Values estimated by a neural network for materials that may not exist (not simulated directly):

LaAuSn (F-43m); ML-DFT-r2SCAN; electronic permittivity: 24
K3BeTl3O4 (P2_1); ML-DFT-r2SCAN; electronic permittivity: 4.6
Tl3Rh2O5(OH)5 (Cc); ML-DFT-r2SCAN; electronic permittivity by r2SCAN: 7.5
La6Y2Mg3Zn21Se36 (P-1); ML-DFT-r2SCAN; electronic permittivity by r2SCAN: 6.8
SrSiTeO6 (P312); ML-DFT-r2SCAN; electronic permittivity by r2SCAN: 3.1
VHfF6 (C2/m); ML-r²SCAN and HSE06; electronic permittivity: 2.1
MgAl3GeN5 (Pmn2_1); ML-DFT-r2SCAN; electronic permittivity by r2SCAN: 4.4
K3Pb2US6 (C2/m); ML-HSE06, on the structure from r²SCAN+rVV10; electronic permittivity in HSE06: 5.5
Ba3Sr3As4S12 (R3c); ML-DFT-r2SCAN; electronic permittivity by r2SCAN: 5.4
RbLi6MgTi3F21 (P6_3/mmc); ML-DFT-HSE06; electronic permittivity: 2.1
TlMgGaSe3 (Cc); ML-DFT-r2SCAN; electronic permittivity by r2SCAN: 6.4
NiH2IrO2F4 (Pmn2_1); ML-DFT-r2SCAN; electronic permittivity: 4.0